ML-r2SCAN predicts that the (110) surface plane of cesium hafnium oxide Cs₂HfO₃ [C2/m, monoclinic] (from the bulk band edges) has an ionization potential of 3.48 eV.
ML-r2SCAN gives the (110) surface plane of RaHfP₂O₈ [C2/m, monoclinic] (from the bulk band edges) an ionization potential of 7.77 eV.